crystal & space group & case & functional & remark & result \\
\hline
Rb2SnCl6(111)/BaSiF6(11-20) & - & - & ML-r²SCAN+rVV10 & this method failed a lab check & work of separation 0.29 J/m² \\
(31-5)-oriented CuRh2Mg8 surface & C2/m & - & ML-r2SCAN meta-GGA & - & surface energy 1.00 J/m2 \\
BO2 & I-42d & at T = 300 K & ML-r2SCAN meta-GGA & - & isotopically pure lattice thermal conductivity 84 W/(m K) \\
Fe2Pu3Cs2Fr6Br26 & Fm-3m & - & ML-r²SCAN+U+rVV10 & - & estimated band gap 1.03 eV \\
V2In2O7 & Cm & - & ML-r²SCAN+U and HSE06 & - & electronic permittivity 5.28 \\
Ti6Al7Ga6Ni5 & Pmmm & - & ML-r2SCAN meta-GGA & - & plasma frequency 2.18 eV \\
(101)-oriented Au4CsTe3 surface & P4/mmm & - & ML-r2SCAN meta-GGA & - & work function 4.15 eV \\
GaAs0.3125P0.6875/GaAs on Ge0.90625Sn0.09375(001) & - & - & ML-HSE06 + spin-orbit coupling & this method failed a lab check & electron barrier from the first layer into the second -0.14 eV \\
WS2 & P63/mmc & tungsten-site lanthanum & ML-DD-RSH-CAM & further charges may be stable & transition level above valence band (0/-1) 0.28 eV \\
HfLaF7 & P21/c & at T = 300 K & ML-r2SCAN meta-GGA & - & isotopically pure lattice thermal conductivity 1.19 W/(m K) \\
1L InSe on a Bi(01-12) electrode & - & - & ML-r²SCAN+rVV10 & - & unrelaxed work of separation 0.29 J/m² \\
AlV2S4 & P-1 & at T = 300 K & ML-r²SCAN+rVV10 & - & isotopically pure lattice thermal conductivity 8.0 W/(m K) \\
Ga2ZnSr4 & I4/mmm & - & ML-r2SCAN meta-GGA & - & plasma frequency 2.81 eV \\
(111)-oriented Cd3NaO4 surface & Cmmm & - & ML-r2SCAN meta-GGA & - & surface energy 0.78 J/m2 \\
amorphous gallium-tellurium-sulfur (58 at.% Ga, 21 at.% Te and 21 at.% S) & - & - & ML-r2SCAN meta-GGA & a learned potential made the glass & static dielectric constant 17.3 \\
(102)-oriented Li2SO4·H2O surface & P21 & from the bulk band edges & ML-r2SCAN meta-GGA & - & ionization energy 7.38 eV \\